# Approximate values from a learned model for materials that may not exist (not calculations)

formula	space group	method	vibrational free energy F_vib at T = 298 K [meV atom⁻¹]
NaCl-type CdSe	-	ML-r²SCAN	-62
DyPa2InO8	P-3	ML-r²SCAN	26
Na2CoS2	Ibam	ML-r²SCAN	-19
ZnBeS2	I-42d	ML-r²SCAN	26
GeSnTe3	P-31m	ML-r2SCAN+rVV10	-63
Ba2Ta2O7	C2/m	ML-r²SCAN	15
La3Nb3In4Bi2O21	P21	ML-r²SCAN	25
ordered Cd0.5Zn0.5SnSb2	R-3	ML-r2SCAN+rVV10	-56
SrZn2N2	P-3m1	ML-r²SCAN	13
P5S8	C2/m	ML-r²SCAN	8
ordered Ba0.25Ca0.75Zn2N2	Amm2	ML-r²SCAN	17
NaSr3RuO6	R-3c	ML-r²SCAN	22
InAsO3	R-3	ML-r2SCAN+rVV10	32
Ca2TiSbO6	P21/m	ML-r2SCAN+U	36
CsLi2Ga2(BO3)3	P2/c	ML-r²SCAN	70
La4Fe3B6	I222	ML-r²SCAN	27
Ta2MnW	P21/c	ML-r²SCAN	-20
Ba2SrZr3Se3O18	P312	ML-r²SCAN	37
Al3Se4	Fd-3m	ML-r²SCAN	-16
MgBeZn6O8	Pmn21	ML-r²SCAN	42
MgAlIn2Ru4	C2/m	ML-r²SCAN	-13
Co2CuGe3	P21	ML-r2SCAN+rVV10	-11
Ti2V18C3N8	C2/m	ML-r²SCAN	50
Fe3Li6O11	Imm2	ML-r2SCAN+U	53
CsCeS2	R-3m	ML-r2SCAN+rVV10	-40
CsRb2CF7	P4/mbm	ML-r²SCAN	-4
La2O3	Pnma	ML-r²SCAN	7
Li2CdTe2	R3m	ML-r2SCAN+rVV10	-35
Ca4Al2Cu3P5	Cm	ML-r²SCAN	-2
ZnTe2	P-3m1	ML-r2SCAN+rVV10	-66
HgInVF6	C2	ML-r2SCAN+U	-16
Hg2ZnTe2Se	Cmc21	ML-r2SCAN+rVV10	-71